{"compound": "indium silicon tin oxide glass (Si/(In+Si+Sn) = 0.12, Sn/(In+Si+Sn) = 0.07)", "method": "ML-r²SCAN", "remark": "a learned potential made the glass", "zero-frequency dielectric constant": 14.7}
{"compound": "SrFeIrO6", "space_group": "No. 149", "method": "ML-r2SCAN+U and PBEsol+U", "high-frequency dielectric constant ε∞": 10.5}
{"compound": "Y3Ga5Si3O18 (0001)", "space_group": "No. 160", "method": "ML-r²SCAN", "VBM depth below vacuum [eV]": 6.45}
{"compound": "Y–Zn glass (91 at.% Y and 9 at.% Zn)", "method": "ML-r²SCAN", "remark": "a learned potential made the glass", "density [g/cc]": 4.71}
{"compound": "Au in Pt at 700 K", "method": "ML-r²SCAN", "ΔG_seg at grain boundaries [eV]": -0.15}
{"compound": "AgMg(110) on BeAl2O4(100)", "method": "ML-r2SCAN+rVV10 with HSE06 band edges", "n-type Schottky barrier height [eV]": 4.19}
{"compound": "AgNbO3/LaAlxY1−xO3 (x = 0.75) (substrate: La0.5Bi0.5GaO3(001))", "method": "an ML model of a dielectric-dependent hybrid with spin–orbit coupling", "remark": "this method failed a lab check", "conduction band offset Ec(LaAl0.75Y0.25O3) − Ec(AgNbO3) [eV]": 3.25}
{"compound": "CuGa2RhS5", "space_group": "No. 11", "method": "ML-r2SCANh", "total (electronic + ionic) dielectric constant": 10.0}
{"compound": "Na9W3SbS16", "space_group": "No. 81", "system": "temperature: 300", "method": "ML-r²SCAN", "isotopically pure average lattice thermal conductivity at room temperature (r2SCAN, BTE) [W/(m·K)]": 0.38}
{"compound": "zirconium monosilicide (100)", "space_group": "No. 221", "method": "ML-r²SCAN", "surface energy γ [J m-2]": 0.88}
{"compound": "Fe29InO40", "space_group": "No. 82", "method": "ML-r2SCAN+U", "formation energy from the elements [eV atom⁻¹]": -1.63}
{"compound": "MnTiGe2 (021)", "space_group": "No. 4", "method": "ML-r²SCAN", "surface energy γ [J m-2]": 1.23}